formula; space group; theory; remark; result
film of cubic TaN(100) on cubic RbH(110); -; ML-r²SCAN+rVV10; this method failed a lab check; work of separation 0.89 J m-2
Ca2YIn2; C2/m; ML-r²SCAN; -; intraband plasma frequency 2.15 eV
film of cubic HoMg(110) on tetragonal Sr3SiO5(110); -; ML-r²SCAN+rVV10; this method failed a lab check; work of separation 1.38 J m-2
amorphous Ge24Te52Se24; -; ML-r²SCAN with HSE06's shift; "a learned potential made the glass; this method failed a lab check"; predicted optical band gap (Tauc) 0.83 eV